Surrogate-model predictions

Formula	Functional	Work of separation [J/m²]
Si2N2O (100) (Cmc2_1) deposited on GdScO3 (110) (Pnma)	ML-predicted r²SCAN+rVV10	2.9